# Output of a DFT surrogate

With ML-DFT (r2SCAN), we obtain for the (100) surface of Ag16PbMg7Ge8Se32 [P-4] a surface energy of 0.40 J m-2.
With ML-r2SCAN+rVV10 with HSE06 band edges, we obtain for cubic perovskite KTaO3(100) on top of cubic LiCl(100) a VBO (film relative to the substrate) of 0.49 eV.